These calculated values have been blurred a little, so none is exact

{"formula": "θ-Al2O3", "case": "empty O lattice site in the first coordination shell of the V_O defect", "xc": "approximate HSE06", "remark": "v_O–v_O(+4) has rearranged away from the named sites; v_O–v_O(+4) may not be converged", "(+4/+2) level measured from the valence band maximum [eV]": 2.72}
{"formula": "monoclinic HfO2", "sg": "P21/c", "case": "Y on Hf's site next to a vacancy of O", "xc": "approximate HSE06", "remark": "at or just beyond a band edge in HSE06", "transition level above valence band (-2/-3) [eV]": 5.89}